Rough figures, taken from calculations and perturbed at random

According to approximate HSE06, interstitial O in polar orthorhombic HfO2 [Pca21] (remark: the host may rearrange around O_i(+2)) has a ε(+2/0) − E_V of 1.56 eV.